# Approximate values from a learned model for possibly hypothetical materials (not simulated directly)

In0.5Ga0.5As0.875Sb0.125–InAs heterointerface, (001) orientation, at the in-plane lattice constant of In0.375Al0.625As
functional: ML-HSE06 with spin–orbit coupling
remark: this method failed a lab check
valence band offset (In0.5Ga0.5As0.875Sb0.125 relative to InAs): 0.04 eV

In0.75Al0.25As0.1875Sb0.8125/GaSb on InP(001)
functional: ML-HSE06 with spin–orbit coupling
remark: this method failed a lab check
valence band offset (In0.75Al0.25As0.1875Sb0.8125 relative to GaSb): -0.01 eV